Surrogate-model predictions for possibly hypothetical materials (not simulated directly)

We ran ML-r²SCAN with HSE06's shift on amorphous titanium-tellurium-sulfur (36 at.% Ti, 31 at.% Te and 33 at.% S) (remark: a learned potential made the glass; this method failed a lab check) and found that its estimated Tauc band gap is 1.45 eV.
We ran ML-r²SCAN with HSE06's shift on amorphous Ta63Te37 oxide (remark: a learned potential made the glass; this method failed a lab check) and found that its estimated Tauc band gap is 4.09 eV.
We ran ML-r²SCAN with HSE06's shift on amorphous Ti46Zr31Hf23 oxide (remark: a learned potential made the glass; this method failed a lab check) and found that its estimated Tauc band gap is 4.24 eV.
We ran ML-r²SCAN with HSE06's shift on a-Sn-Al-Ca-O (cation ratio Sn:Al:Ca = 75:14:11) (remark: a learned potential made the glass; this method failed a lab check) and found that its estimated Tauc band gap is 2.64 eV.
When amorphous Ca/Si-doped Al2O3 (11 cation % Ca and 8 cation % Si) is calculated with ML-r²SCAN with HSE06's shift (remark: a learned potential made the glass; this method failed a lab check), the estimated Tauc band gap is 5.69 eV.
We ran ML-r²SCAN with HSE06's shift on amorphous Si87Pd13 oxide (remark: a learned potential made the glass; this method failed a lab check) and found that its estimated Tauc band gap is 4.75 eV.
When amorphous Te/Si-doped Ta2O5 (20 cation % Te and 4 cation % Si) is calculated with ML-r²SCAN with HSE06's shift (remark: a learned potential made the glass; this method failed a lab check), the estimated Tauc band gap is 4.37 eV.
We ran ML-r²SCAN with HSE06's shift on a-Si38.2Ca3.8O13.9N44.1 (remark: a learned potential made the glass; this method failed a lab check) and found that its estimated Tauc band gap is 4.75 eV.